{"formula": "a-Ga15.8Si10.8W7.1O66.4", "xc": "ML-DFT-r2SCAN", "remark": "a learned potential made the glass", "ε(0)": 7.02}
{"formula": "a-WSi (atomic ratio W:Si = 8:92, 2.368 g/cm3)", "xc": "ML-DFT-r2SCAN", "remark": "a learned potential made the glass", "ε(0)": 18.1}
{"formula": "a-BN:H (27 at.% B, 25 at.% N and 48 at.% H, 1.986 g/cm3)", "xc": "ML-DFT-r2SCAN", "remark": "a learned potential made the glass", "ε(0)": 5.49}
{"formula": "a-Al32.2Zr7.6O53.6N6.6", "xc": "ML-DFT-r2SCAN", "remark": "a learned potential made the glass", "ε(0)": 11.6}
{"formula": "a-Si22.6P6.9B3.3O67.3", "xc": "ML-DFT-r2SCAN", "remark": "a learned potential made the glass", "ε(0)": 3.98}
{"formula": "a-Y28.1Ti6.8Si3O62", "xc": "ML-DFT-r2SCAN", "remark": "a learned potential made the glass", "ε(0)": 18.7}
{"formula": "a-Ga11.7W9.7Si9.1In1.9O67.6", "xc": "ML-DFT-r2SCAN", "remark": "a learned potential made the glass", "ε(0)": 7.31}
{"formula": "amorphous Y64Al20Fe9Sr7 oxide", "xc": "ML-DFT-r2SCAN", "remark": "a learned potential made the glass", "ε(0)": 16.2}